Surrogate-model predictions

Compound; Space group; Case; Functional; Migration barrier [eV]
fluorite-type calcium fluoride; -; V(Ca)-mediated Sn(Ca) diffusion, charge state 0; ML-estimated DFT-r2SCAN; 2.4
tetragonal zirconia; -; V(O)-mediated Cl(O) diffusion, charge state +3; surrogate DFT-r2SCAN; 1.4
ZnO; P63mc; Fe migration by the interstitial mechanism, wurtzite, charge +3; ML-predicted DFT-r2SCAN; 0.81
4H-silicon carbide; -; diffusion of interstitial tungsten, charge state +2; surrogate DFT-r2SCAN; 2.7